# Output of a DFT surrogate for possibly hypothetical materials

ML-r²SCAN predicts that Pd5Se7 [C2/m] has a width of hyperbolic range of 0.00 eV.